Estimates for ideal, clean interfaces

orthorhombic Na₃AgO₂(110) with a rhombohedral PdCoO₂(01-12) overlayer by surrogate r2SCAN+rVV10 (remark: this method failed a lab check: work of separation) → interface separation energy 1.1 J/m²